A fitted model's guesses for known or invented materials (not calculations):

[ML-DFT-r2SCAN] ordered Ba0.25Ca0.75WO3 [#6]: RMS Fermi velocity = 4.0 ×10⁵ m/s
[ML-DFT-r2SCAN] RhIrGa6Zn4La4 [#164]: RMS Fermi velocity = 4.0 ×10⁵ m/s
[ML-DFT-r2SCAN] AuLa2 [#36]: RMS Fermi velocity = 2.8 ×10⁵ m/s
[ML-DFT-r2SCAN] Co2Pd2Pt5 [P-1]: RMS Fermi velocity = 3.6 ×10⁵ m/s
[ML-DFT-r2SCAN] In3Hf2W4C3 [#15]: RMS Fermi velocity = 3.6 ×10⁵ m/s
[ML-DFT-r2SCAN] Co7Mo [#225]: RMS Fermi velocity = 3.0 ×10⁵ m/s
[ML-DFT-r2SCAN] Nb3Mg10As3 [#189]: RMS Fermi velocity = 3.2 ×10⁵ m/s
[ML-DFT-r2SCAN] Au3Ir4Co4ZnTa2Pr2 [#115]: RMS Fermi velocity = 3.4 ×10⁵ m/s
[ML-DFT-r2SCAN] Al2RuNb [#123]: RMS Fermi velocity = 6.0 ×10⁵ m/s
[ML-DFT-r2SCAN] GaZn2La2Si [#194]: RMS Fermi velocity = 3.5 ×10⁵ m/s
[ML-DFT-r2SCAN] Co9Fe9Al2Ge4 [#139]: RMS Fermi velocity = 5.7 ×10⁵ m/s
[ML-DFT-r2SCAN] La2BaSi2 [#127]: RMS Fermi velocity = 2.9 ×10⁵ m/s
[ML-r²SCAN+rVV10] As5Se8 [F-43m]: RMS Fermi velocity = 2.6 ×10⁵ m/s
[ML-DFT-r2SCAN] Au3AgSr2N4 [#115]: RMS Fermi velocity = 4.3 ×10⁵ m/s
[ML-DFT-r2SCAN] GaAl4BeSiB4O [#65]: RMS Fermi velocity = 9 ×10⁵ m/s
[ML-DFT-r2SCAN] Sn4Mn4Sm3 [#71]: RMS Fermi velocity = 2.3 ×10⁵ m/s
[ML-DFT-r2SCAN] AuPt2V2Ti2Y8 [#12]: RMS Fermi velocity = 1.8 ×10⁵ m/s
[ML-DFT-r2SCAN] La3AuIn [Cmcm]: RMS Fermi velocity = 3.2 ×10⁵ m/s
[ML-r²SCAN+rVV10] InHf2C [#22]: RMS Fermi velocity = 6.6 ×10⁵ m/s
[ML-DFT-r2SCAN] NbMn2 [Fd-3m]: RMS Fermi velocity = 1.6 ×10⁵ m/s
[ML-DFT-r2SCAN] GaZn2Ca8 [#12]: RMS Fermi velocity = 3.0 ×10⁵ m/s
[ML-r²SCAN+rVV10] InSb2Te [C2/m]: RMS Fermi velocity = 9 ×10⁵ m/s
[ML-DFT-r2SCAN] Mo2TiSc9N6O6 [#166]: RMS Fermi velocity = 4.0 ×10⁵ m/s
[ML-DFT-r2SCAN] Zn2Al6Y12Sr9 [#111]: RMS Fermi velocity = 1.8 ×10⁵ m/s
[ML-DFT-r2SCAN] ScGa9Sn2 [P4/mmm]: RMS Fermi velocity = 9 ×10⁵ m/s
[ML-DFT-r2SCAN] Sc7TiB16 [P6/mmm]: RMS Fermi velocity = 5.4 ×10⁵ m/s
[ML-DFT-r2SCAN] Pd6RhFe5 [#65]: RMS Fermi velocity = 5.1 ×10⁵ m/s
[ML-DFT-r2SCAN] CrZrTiC [#187]: RMS Fermi velocity = 2.5 ×10⁵ m/s
[ML-DFT-r2SCAN] W3BaAs3 [#176]: RMS Fermi velocity = 3.3 ×10⁵ m/s
[ML-DFT-r2SCAN] Fe3CrGe3P [#176]: RMS Fermi velocity = 2.1 ×10⁵ m/s
[ML-DFT-r2SCAN] AlAuCu [#194]: RMS Fermi velocity = 12 ×10⁵ m/s
[ML-r²SCAN+rVV10] Zr3Sb [#63]: RMS Fermi velocity = 2.8 ×10⁵ m/s